In place of calculations or measurements, all entries below give a machine-learned model's estimate of what the named method would yield. Some random noise has been added.

According to ML-predicted r2SCAN+rVV10, the impurity-modified work of separation for the In(101)-on-C-ended W2C(110) interface carrying fluorine at 0.44 monolayer coverage (remark: this method has passed no lab check, and failed one on pairs that react) equals about 1.2 J m-2.
Applied to the Sb(0001)/TiSi(210) interface with 0.89 ML of hydrogen (remark: not checked against measurements), ML-predicted r2SCAN meta-GGA gives the relaxed work of separation (cost per unit area of detaching the film, with the impurity on the more favourable face) as about 0.59 J m-2.
For Pt(001) on SrMoO4(112) with 11.2 atoms/nm² of phosphorus where the two meet (remark: not checked against measurements), we find the ML-predicted r2SCAN meta-GGA interfacial work of separation (both surfaces relaxed, impurity retained by the one that binds it more strongly) to be about 0.0 J m-2.
For reference, the ML-predicted r2SCAN meta-GGA interfacial work of separation for the interface between Ag(001) and Al-ended Ti2AlN(0001) containing 2.2 chlorine atoms per square nanometre (remark: not checked against measurements) is about 1.14 J m-2.
Within ML-predicted r2SCAN meta-GGA, the interfacial work of separation for Nb(110)/Mo2C(111) with carbon at 6.1 atoms per nm² between film and substrate (remark: not checked against measurements) comes to about 3.4 J m-2.
The ML-predicted r2SCAN meta-GGA relaxed work of separation (impurity left on the energetically preferred surface) for an interface holding sulfur at an areal density of 10.1 nm^-2 between Ag(111) and Hf-ended HfB2(0001) (remark: not checked against measurements) is 0.6 J m-2.
Evaluating the work of separation (relaxed separated slabs minus the joined interface, per unit area, with the impurity on its preferred side) for Ga(010) on NaF(001) with fluorine impurities at 2.9e14 cm⁻² between them (remark: this method failed a lab check: a work of adhesion's change between two substrates) with ML-predicted r2SCAN+rVV10 gives 0.4 J m-2.
Here the work of separation for the NiAl(110)/ThO2(111) interface after the addition of 3.2 atoms of nitrogen per square nanometre (remark: this method failed a lab check: a work of adhesion's change between two substrates) is given by ML-predicted r2SCAN+rVV10 as 1.2 J m-2.
For a system consisting of Ti-ended Ti3SiC2(0001) covered first with an amount of phosphorus equivalent to 0.41 ML and then with TiN(001) (remark: this method has passed no lab check, and failed one on pairs that react), the ML-predicted r2SCAN+rVV10 relaxed separation work (lower of the values for leaving the impurity on the film or on the substrate) is about 1.31 J m-2.
The table lists the ML-predicted r2SCAN+rVV10 relaxed film-substrate work of separation for NiAl(110) on WB(110) with boron at 8.9 atoms per nm² trapped beneath the film (remark: this method has passed no lab check, and failed one on pairs that react) as 3.22 J m-2.
For the relaxed interfacial work of separation for the interface between Pt(001) and RuO2(101) containing oxygen at 5.5 atoms per nm² (remark: not checked against measurements), the ML-predicted r2SCAN meta-GGA value is 1.39 J m-2.
Within the ML-predicted r2SCAN meta-GGA approximation, the relaxed interfacial work of separation for Ag(111) bonded to MoO2(010) with chlorine at a dose of 7.4e14 cm^-2 in between (remark: not checked against measurements) takes the value 0.1 J m-2.
The ML-predicted r2SCAN meta-GGA prediction for the work of separation after relaxation of the In(101)/NbB(010) boundary decorated with 1.3e15 oxygen atoms per square centimetre (remark: not checked against measurements) is 1.06 J m-2.
This section concerns Au(001) on Hf-ended SrHfO3(101) with sulfur impurities at 6.0e14 cm⁻² where the two meet (remark: this method failed a lab check: a work of adhesion's change between two substrates), whose work of separation (relaxed separated slabs minus the joined interface, per unit area, with the impurity on its preferred side) in ML-predicted r2SCAN+rVV10 is about 1.1 J m-2.
